# Output of a DFT surrogate for possibly hypothetical materials (not calculations)

We ran ML-r2SCAN on TaMgN2 (space group Ama2, no. 40) (remark: without LO-TO splitting) and found that its ω_max(Γ) is 704 1/cm. We ran ML-r2SCAN and r2SCAN+rVV10 on In5LiTe8 (space group P-42m, no. 111) and found that its static dielectric constant is 11.8. We ran ML-r2SCAN on NbY3O7 (space group P-1, no. 2) and found that its bulk elastic modulus is 159 GPa. We ran ML-r2SCAN on Ag3Pt (space group Fm-3m, no. 225) and found that its room-temperature resistivity is 2.58 micro-ohm cm.